Machine-learning estimates, not calculations

crystal; functional; work of separation [J/m²]
cubic SrTiO₃(100)/cubic MgIn₂S₄(100) interface; ML-r²SCAN+rVV10; 0.63